* Mg6Ni5 (Immm): ML-r2SCAN meta-GGA room-temperature resistivity 10.6 μΩ·cm
* Al₃Si₂Y₂ (C2/m): ML-r2SCAN meta-GGA room-temperature resistivity 15.3 μΩ·cm
* As₂BaCa₂P₆Rh₆ (P1): ML-r2SCAN meta-GGA room-temperature resistivity 71 μΩ·cm
* CoPtTi (P4/nmm): ML-PBEsol + SOC room-temperature resistivity 29.6 μΩ·cm
* LaGa2 (Fd-3m): ML-GGA-PBEsol room-temperature resistivity 51 μΩ·cm
* Mg₆Ni₆RhRu₂Sb₉Y₃ (Pmn2₁): ML-GGA-PBEsol room-temperature resistivity 40.2 μΩ·cm
* AsInMg₅ (P4/mmm): ML-PBEsol + SOC room-temperature resistivity 17.2 μΩ·cm
* LaFe2 (Fd-3m): ML-GGA-PBEsol room-temperature resistivity 63 μΩ·cm
* Al₄Au₂Rh₃ (I4/mmm): ML-GGA-PBEsol room-temperature resistivity 10.3 μΩ·cm
* C₃Pd₂V₄ (C2/m): ML-GGA-PBEsol room-temperature resistivity 55 μΩ·cm
* Ag₄Al₁₄Ir₆TiZr₇ (Fm-3m): ML-r2SCAN meta-GGA room-temperature resistivity 85 μΩ·cm
* BiZr (P2₁3): ML-r2SCAN meta-GGA room-temperature resistivity 25.7 μΩ·cm
* B₂C₂Ni (P4/mbm): ML-r2SCAN meta-GGA room-temperature resistivity 23.1 μΩ·cm
* Ba₆N₂Si₅ (Pmmn): ML-r2SCAN meta-GGA room-temperature resistivity 121 μΩ·cm
* ErZnAl (P63/mmc): ML-r2SCAN meta-GGA room-temperature resistivity 22.7 μΩ·cm
* Sb₂TeY₃ (P-3m1): ML-r2SCAN meta-GGA room-temperature resistivity 22.1 μΩ·cm
* Ag₂Ni₆O₃Sn₃ (Pma2): ML-PBEsol + SOC room-temperature resistivity 33.2 μΩ·cm
* Al₂Au₂Sr (P4/nmm): ML-r2SCAN meta-GGA room-temperature resistivity 24.8 μΩ·cm
* BeLa₆Se₅ (C2/m): ML-r2SCAN meta-GGA room-temperature resistivity 38.9 μΩ·cm
* C₃Hf₂W (Immm): ML-r2SCAN meta-GGA room-temperature resistivity 34.0 μΩ·cm
* C₂CoY (Amm2): ML-r2SCAN meta-GGA room-temperature resistivity 57 μΩ·cm
* B₈HgSiTi₆ (R3m): ML-r2SCAN meta-GGA room-temperature resistivity 17.8 μΩ·cm
* CoMnSi₂Th (I-4m2): ML-r2SCAN meta-GGA room-temperature resistivity 36.7 μΩ·cm
* C₂V₃ (C2/m): ML-r2SCAN meta-GGA room-temperature resistivity 46.0 μΩ·cm
* Pt5GaGe (P3m1): ML-PBEsol + SOC room-temperature resistivity 27.9 μΩ·cm
* TaTiNi2Pt (P-1): ML-r2SCAN meta-GGA room-temperature resistivity 39.0 μΩ·cm
* AsTa₃Te₃ (P6₃/m): ML-r2SCAN meta-GGA room-temperature resistivity 112 μΩ·cm
* C₃TiZr₂ (P-3m1): ML-r2SCAN meta-GGA room-temperature resistivity 16.5 μΩ·cm
* BCoFe₂ (Pnma): ML-r2SCAN meta-GGA room-temperature resistivity 39.6 μΩ·cm
* AlZn₄ (I4/m): ML-GGA-PBEsol room-temperature resistivity 4.7 μΩ·cm
* Al₂MoNb₁₄Sc (Pm): ML-r2SCAN meta-GGA room-temperature resistivity 89 μΩ·cm
* CuPtSc (Cmcm): ML-r2SCAN meta-GGA room-temperature resistivity 18.3 μΩ·cm